Machine-learning estimates, not calculations

[ML-r²SCAN+rVV10] film of cubic ScSb (100) on cubic LaS (100): work of separation = 1.48 J m⁻²